# Approximate values from a learned model for known or invented materials

1. YMg3Zn8 [R3m]: ML-r2SCAN meta-GGA G-modulus 43.3 GPa
2. rhombohedral Fe5Cr4Si [R-3m]: ML-r2SCAN meta-GGA G-modulus 99 GPa
3. Sr2Y2HfCO2N2 [R3m]: ML-r2SCAN meta-GGA G-modulus 99 GPa
4. monoclinic Ti4Mn2CoCu2SnO14 [C2/m]: ML-r2SCAN+U G-modulus 54 GPa
5. TlLiMnSe2 [P4mm]: ML-r2SCAN+rVV10 G-modulus 14.0 GPa
6. BaNiCu [P21/m]: ML-r2SCAN+rVV10 G-modulus 11.8 GPa
7. monoclinic V5S9 [Cm]: ML-r2SCAN+rVV10 G-modulus 44.1 GPa
8. rhombohedral PdAlF6 [R-3]: ML-r2SCAN meta-GGA G-modulus 41.4 GPa
9. cubic BaCa [Pm-3m]: ML-r2SCAN meta-GGA G-modulus 6.9 GPa
10. V2CoNi2Pt2N [Cmc21]: ML-DFT (PBEsol) G-modulus 103 GPa
11. tetragonal ZnAlBS4 [I-4]: ML-r2SCAN meta-GGA G-modulus 40.2 GPa
12. orthorhombic Tl7TiV7O28(CO4) [Fmm2]: ML-r2SCAN meta-GGA G-modulus 26.7 GPa